# Neural-network predictions for known or invented materials (not first-principles results)

Ag2CuBr4 in No. 121, at 300 K by ML-r2SCAN+rVV10 => frequency below which heat is carried (50%) 21.4 cm-1
Co4SiO8 in No. 216, at 300 K by ML-r2SCAN+U => frequency below which heat is carried (50%) 105 cm-1
Rb4CaNi3F12 in No. 166, at 300 K by ML-r2SCAN+U => frequency below which heat is carried (50%) 49.8 cm-1
GaB3As4 in No. 121, at 300 K by ML-r2SCAN+rVV10 => frequency below which heat is carried (50%) 82.8 cm-1
Ba2YAg5S6 in C2/m, at 300 K by ML-r²SCAN => frequency below which heat is carried (50%) 32.2 cm-1
TiSn2O6 in No. 15, at 300 K by ML-r²SCAN => frequency below which heat is carried (50%) 61.0 cm-1
CdHgS2 in No. 156, at 300 K by ML-r²SCAN => frequency below which heat is carried (50%) 51.7 cm-1
Mg2CrV3O11 in No. 2, at 300 K by ML-r2SCAN+U => frequency below which heat is carried (50%) 69.1 cm-1
Li2MnW2O8 in No. 2, at 300 K by ML-r2SCAN+U => frequency below which heat is carried (50%) 56.4 cm-1
Pb2BeSeO6 in No. 225, at 300 K by ML-r²SCAN => frequency below which heat is carried (50%) 67.5 cm-1
Na2CuGeSb4Te7 in No. 156, at 300 K by ML-r2SCAN+rVV10 => frequency below which heat is carried (50%) 32.5 cm-1
CdCa4Se5 in I4/mmm, at 300 K by ML-r2SCAN+rVV10 => frequency below which heat is carried (50%) 65.3 cm-1